## Li2P3 in C2/m, (110) surface
ML-r²SCAN results
ionization energy: 3.92 eV

## orthorhombic CdIn2SnN4 (110) surface in Pmn2_1, no. 31
ML-r²SCAN+rVV10 results
ionization energy: 5.35 eV